ScMo2N4 in P6_3/mmc, hexagonal was studied in ML-r²SCAN, quasi-harmonic to first order, where its direction-averaged linear expansion coefficient αL(300 K) computed with the r2SCAN functional equals 5.6 10⁻⁶/K.
Within ML-r²SCAN, quasi-harmonic to first order, Ta2Ti2CoRu in P-6m2 is found to have a direction-averaged linear expansion coefficient αL(300 K) computed with the r2SCAN functional of 6.9 10⁻⁶/K.
Hf2Mo3Cr in R-3m, rhombohedral was studied in ML-r²SCAN, quasi-harmonic to first order, where its direction-averaged linear expansion coefficient αL(300 K) computed with the r2SCAN functional equals 5.6 10⁻⁶/K.
Within ML-r²SCAN, quasi-harmonic to first order, Al13V2Ge in P1 is found to have a direction-averaged linear expansion coefficient αL(300 K) computed with the r2SCAN functional of 13.9 10⁻⁶/K.
Within ML-r²SCAN, quasi-harmonic to first order, Zn6Sn5 in Ibam is found to have a direction-averaged linear expansion coefficient αL(300 K) computed with the r2SCAN functional of 19.9 10⁻⁶/K.
Within ML-r²SCAN, quasi-harmonic to first order, Ca2Sm6Zn6Cu5 in P4mm, tetragonal is found to have a direction-averaged linear expansion coefficient αL(300 K) computed with the r2SCAN functional of 15.7 10⁻⁶/K.
Within ML-r²SCAN+rVV10, quasi-harmonic to first order, LiInTe2 in I-42d, tetragonal is found to have a direction-averaged linear expansion coefficient αL(300 K) computed with the r2SCAN functional of 9.6 10⁻⁶/K.
YV3Si2GeRh in Immm was studied in ML-r²SCAN, quasi-harmonic to first order, where its direction-averaged linear expansion coefficient αL(300 K) computed with the r2SCAN functional equals 8.3 10⁻⁶/K.
Ba6Bi3As2P2 in P6_3cm, hexagonal was studied in ML-r²SCAN+rVV10, where its orientation-averaged linear expansion coefficient α(300 K) equals 13.7 10⁻⁶/K.
Within ML-r²SCAN, quasi-harmonic to first order, Hf6Ge5 in Ibam, orthorhombic is found to have a direction-averaged linear expansion coefficient αL(300 K) computed with the r2SCAN functional of 9.0 10⁻⁶/K.
CoPd3Si8 in Pm-3m, cubic was studied in ML-r²SCAN, where its orientation-averaged linear expansion coefficient α(300 K) equals 9.7 10⁻⁶/K.
In2PtGa in F-43m, cubic was studied in ML-r²SCAN, quasi-harmonic to first order, where its direction-averaged linear expansion coefficient αL(300 K) computed with the r2SCAN functional equals 18.4 10⁻⁶/K.
Within ML-r²SCAN, quasi-harmonic to first order, Ti2ZnN in R-3, rhombohedral is found to have a direction-averaged linear expansion coefficient αL(300 K) computed with the r2SCAN functional of 8.8 10⁻⁶/K.
Within ML-r²SCAN, quasi-harmonic to first order, MnCo5Ge3 in P6_3/mcm, hexagonal is found to have a direction-averaged linear expansion coefficient αL(300 K) computed with the r2SCAN functional of 15.2 10⁻⁶/K.
Within ML-r²SCAN, Na2VO2(PO4) in P2_1/c, monoclinic is found to have an orientation-averaged linear expansion coefficient α(300 K) of 22.2 10⁻⁶/K.
Within ML-r²SCAN, quasi-harmonic to first order, HfNiSb in P-6m2 is found to have a direction-averaged linear expansion coefficient αL(300 K) computed with the r2SCAN functional of 11.1 10⁻⁶/K.
Within ML-r²SCAN, quasi-harmonic to first order, W4ReN3 in P3m1, trigonal is found to have a direction-averaged linear expansion coefficient αL(300 K) computed with the r2SCAN functional of 4.6 10⁻⁶/K.
Ti5Mo2Ru8Sn2Si3 in C2/m, monoclinic was studied in ML-r²SCAN+rVV10, quasi-harmonic to first order, where its direction-averaged linear expansion coefficient αL(300 K) computed with the r2SCAN functional equals 6.6 10⁻⁶/K.
Nb3CdSi in Pm-3m, cubic was studied in ML-r²SCAN, quasi-harmonic to first order, where its direction-averaged linear expansion coefficient αL(300 K) computed with the r2SCAN functional equals 7.3 10⁻⁶/K.
Si2As in P2221 was studied in ML-r²SCAN+rVV10, where its orientation-averaged linear expansion coefficient α(300 K) equals 5.0 10⁻⁶/K.
Ca5La10Sb3Pd6 in P2/m was studied in ML-r²SCAN, where its orientation-averaged linear expansion coefficient α(300 K) equals 12.2 10⁻⁶/K.
Within ML-r²SCAN, quasi-harmonic to first order, BaMgRh2C4 in C2/m, monoclinic is found to have a direction-averaged linear expansion coefficient αL(300 K) computed with the r2SCAN functional of 7.9 10⁻⁶/K.
Ta4Ag3Ga4C2 in F-43m, cubic was studied in ML-r²SCAN, quasi-harmonic to first order, where its direction-averaged linear expansion coefficient αL(300 K) computed with the r2SCAN functional equals 10.2 10⁻⁶/K.
TiAu6Al in C2/m, monoclinic was studied in ML-r²SCAN, quasi-harmonic to first order, where its direction-averaged linear expansion coefficient αL(300 K) computed with the r2SCAN functional equals 15.7 10⁻⁶/K.